ML-HSE06 + SOC gives the GaSb/In₀.₂₅Al₀.₇₅As₀.₁₈₇₅Sb₀.₈₁₂₅ interface, strained to GaSb (110) (remark: this method failed a lab check) an electron barrier from the first layer into the second of 0.42 eV.